bilayer of Na₃TeO₃(OH) / ML-r2SCAN+rVV10 (remark: this method failed a lab check) / work of separation 0.332 J m⁻²
bilayer of CaI₂ / ML-r2SCAN+rVV10 (remark: this method failed a lab check) / work of separation 0.163 J m⁻²
bilayer of Mo₃GeTe₆ / ML-r2SCAN+rVV10 (remark: this method failed a lab check) / work of separation 0.336 J m⁻²
bilayer of CrOCl / ML-r2SCAN+rVV10 (remark: this method failed a lab check) / work of separation 0.238 J m⁻²
bilayer of Cu₂Br(OH)₃ / ML-r2SCAN+rVV10 (remark: this method failed a lab check) / work of separation 0.668 J m⁻²
bilayer NbZr2Te3 / ML-r2SCAN+rVV10 (remark: this method failed a lab check) / work of separation 0.442 J m⁻²
bilayer of Ta₃SI₇ / ML-r2SCAN+rVV10 (remark: this method failed a lab check) / work of separation 0.262 J m⁻²
bilayer NbOsS4 / ML-r2SCAN+rVV10 (remark: this method failed a lab check) / work of separation 0.370 J m⁻²
Lu bilayer / ML-r2SCAN+rVV10 (remark: this method failed a lab check) / work of separation 0.368 J m⁻²
bilayer of MnAs₂Se₄ / ML-r2SCAN+rVV10 (remark: this method failed a lab check) / work of separation 0.307 J m⁻²
two-layer CuScP₂Se₆ (bulk space group 148) / ML-r2SCAN+rVV10 (remark: this method failed a lab check) / work of separation 0.265 J m⁻²
bilayer of VCl₃ / ML-r2SCAN+rVV10 (remark: this method failed a lab check) / work of separation 0.199 J m⁻²
bilayer of TaS₂Br₂ / ML-r2SCAN+rVV10 (remark: this method failed a lab check) / work of separation 0.224 J m⁻²
bilayer of HfS₂ / ML-r2SCAN+rVV10 (remark: this method failed a lab check) / work of separation 0.273 J m⁻²
bilayer of Ti₂PS₂ / ML-r2SCAN+rVV10 (remark: this method failed a lab check) / work of separation 0.371 J m⁻²
bilayer of PtCoSeO₆ / ML-r2SCAN+rVV10 (remark: this method failed a lab check) / work of separation 0.440 J m⁻²